# Output of a DFT surrogate for materials that may not exist (not first-principles results)

When rhombohedral Ca₂Pd₃Si (calcium palladium silicide) in R-3m is calculated with ML-r2SCAN meta-GGA, the R(450 nm) is 51.1 %.

We ran ML-r2SCAN meta-GGA on Ti2GeSi in Amm2 and found that its R(450 nm) is 44.5 %.

When orthorhombic LaNi₂Sn intermetallic in Pmmn is calculated with ML-r2SCAN meta-GGA, the R(450 nm) is 44.2 %.

We ran ML-r2SCAN meta-GGA on tetragonal Ca₂Ag₂RhIn₆ intermetallic in P4/mmm and found that its R(450 nm) is 62.1 %.

When orthorhombic La₂MgAl₂ intermetallic in Cmcm is calculated with ML-r2SCAN meta-GGA, the R(450 nm) is 58.7 %.

We ran ML-r2SCAN meta-GGA on triclinic Mg₄Zn₃Pd₃Ru₄ intermetallic in P-1 and found that its R(450 nm) is 56.8 %.

When cubic Cu₃FeO₄ (copper iron oxide) in P-43m is calculated with ML-r2SCAN meta-GGA, the R(450 nm) is 19.0 %.

We ran ML-r2SCAN meta-GGA on cubic ordered Ba₀.₅Ca₀.₅Pt₂ in F-43m and found that its R(450 nm) is 45.2 %.

When Ni3O2F in Cmcm is calculated with ML-r2SCAN meta-GGA, the R(450 nm) is 24.6 %.

When orthorhombic Mg₄CuGa₃ intermetallic in Pmma is calculated with ML-r2SCAN meta-GGA, the R(450 nm) is 75.5 %.

When tetragonal NaPd₂H₄ (sodium palladium hydride) in I4/mmm is calculated with ML-r2SCAN meta-GGA, the R(450 nm) is 29.2 %.

When trigonal Y₁₀MgZn₄Pd₃ intermetallic in P-3m1 is calculated with ML-r2SCAN meta-GGA, the R(450 nm) is 42.9 %.

When tetragonal Y₂Rh₄Ge₃Bi in P-4m2 is calculated with ML-r2SCAN meta-GGA, the R(450 nm) is 43.5 %.

When tetragonal CaTeAs in I4₁md is calculated with ML-r2SCAN meta-GGA, the R(450 nm) is 32.8 %.

When Ca2GaGe3 in Pmm2 is calculated with ML-r2SCAN meta-GGA, the R(450 nm) is 46.3 %.

We ran ML-r2SCAN meta-GGA on tetragonal La₂Au₂Ga intermetallic in P4/mbm and found that its R(450 nm) is 47.6 %.